Approximate values from a learned model (not first-principles results):

Task: estimate the ML model of a dielectric-dependent hybrid + spin-orbit coupling result for La0.5Y0.5ScO3/KTa0.5Nb0.5O3 on SrZr0.5Hf0.5O3(001) (remark: this method failed a lab check).
Answer: ΔE_c (KTa0.5Nb0.5O3 relative to La0.5Y0.5ScO3) -2.8 eV

Q: What does ML-r2SCAN+rVV10 give for a-Si–Te (24 at.% Si and 76 at.% Te) (remark: a learned potential made the glass)?
A: The density is 4.7 g/cm3.

Q: What does ML-DFT (r2SCAN) give for CrIrPd2 (P4/mmm)?
A: The electrical resistivity at 300 K is 16 micro-ohm cm.

Q: What does ML-DFT (r2SCAN) give for Y3ZnSi3 (Pnma)?
A: The predicted band gap E_g is 0.0 eV.

Task: estimate the ML-r2SCAN with HSE06 band edges result for carbon at the phosphorus position (CP) in BaZnPF (P4/nmm) (Δμ at the growth limit of lowest defect ΔH_f) (remark: further charges may be stable).
Answer: formation energy with the Fermi level at midgap 2.8 eV

Q: What does ML-DFT (r2SCAN) give for a pair of K_Os and Os_K antisite defects in K3OsN3 (Cmcm) (charge: 0)?
A: The E_f (close antisite pair) is 4.5 eV.

Q: What does ML-r2SCAN+rVV10 give for Mg2CdBiP (Cmc21)?
A: The m_h is 0.3 m₀.

Task: estimate the ML-r2SCAN+rVV10 result for zirconium metallic glass (mass density 3.324 g cm⁻³) (remark: a learned potential made the glass).
Answer: Young's modulus (Y) 141 GPa

Q: What does ML-r2SCAN with HSE06 band edges give for TiFe on top of SiGe(100) (remark: this method failed a lab check)?
A: The electron barrier height is 0.5 eV.

Task: estimate the ML-DFT (r2SCAN) result for Hg in the Al matrix (T = 450 K).
Answer: grain boundary segregation free energy -0.4 eV

Q: What does ML-r2SCAN+rVV10 with HSE06 band edges give for potassium at the barium position (KBa) in BaHgSe2 (Pmc21) (Δμ at the growth limit of lowest defect ΔH_f) (remark: further charges may be stable)?
A: The formation energy with the Fermi level at midgap is 0.2 eV.

Q: What does ML-r2SCAN+rVV10 give for a-CaGaGeOx (Ca:Ga:Ge = 51:34:15) (remark: a learned potential made the glass)?
A: The Young's modulus (Y) is 78 GPa.

Q: What does ML-HSE06 + spin-orbit coupling give for a GaAs/Al0.5625Ga0.4375As0.625P0.375 heterostructure, (001) orientation, at the in-plane lattice constant of In0.3125Ga0.6875As (remark: this method failed a lab check)?
A: The ΔE_v (GaAs relative to Al0.5625Ga0.4375As0.625P0.375) is 0.4 eV.

Q: What does ML-r2SCAN+rVV10 give for a-SiAlPOx (Si:Al:P = 58:24:18) (remark: a learned potential made the glass)?
A: The density is 2.3 g/cm3.

Task: estimate the ML-hybrid DFT (HSE06) result for KAg3O2 (Ibam).
Answer: predicted band gap E_g 2.1 eV

Task: estimate the ML-DD-r2SCANH with spin-orbit coupling result for SbPO2F6 (P-1).
Answer: predicted band gap E_g 10.7 eV

Q: What does ML-DFT (r2SCAN) give for SmMoO4Br (C2/m)?
A: The mean κ_lat at 300 K with no phonon–isotope scattering (r2SCAN phonon BTE) is 1.4 W/mK.

Q: What does ML-r2SCAN+rVV10 give for a-Zn–Sb–Se (12 at.% Zn, 29 at.% Sb and 59 at.% Se) (remark: a learned potential made the glass)?
A: The Young's modulus (Y) is 22 GPa.

Task: estimate the ML-DD-RSH-CAM result for carbon at the phosphorus position (CP) in CdGaPS (R3m) (remark: further charges may be stable).
Answer: acceptor ionization energy (0/−) 0.1 eV

Task: estimate the ML-r2SCAN+rVV10 result for the (010) surface of CaPbCu2SnTe4 (F222).
Answer: surface formation energy 0.4 J/m^2

Task: estimate the ML-r2SCAN, without spin-orbit coupling, over all directions result for GeRuS (P4/n).
Answer: average electron effective mass 0.9 m₀

Q: What does ML-DFT (r2SCAN) give for SrPtPdZr2 (P4/nmm)?
A: The unscreened plasma frequency is 3.2 eV.

Q: What does ML-HSE06 with spin-orbit coupling where it matters, averaged at 300 K, over all directions give for C16H16O3 (P-1)?
A: The avg. m_h* at the HSE06 level is 9 m₀.

Task: estimate the ML-DFT (r2SCAN) result for amorphous Al54Si40Ta6 oxide (remark: a learned potential made the glass).
Answer: energy of formation -3.0 eV per atom